# Neural-network predictions for known or invented materials (not simulated directly)

1. amorphous S86Ti14 oxide: an ML model of a learned potential mass per unit volume 3.0 g/cm^3
2. amorphous Ga9Se60Si16Te15: an ML model of a learned potential mass per unit volume 4.0 g/cm^3
3. amorphous As22Ge14S64: an ML model of a learned potential mass per unit volume 2.7 g/cm^3
4. amorphous Si56Ta23Al21 oxide: an ML model of a learned potential mass per unit volume 3.4 g/cm^3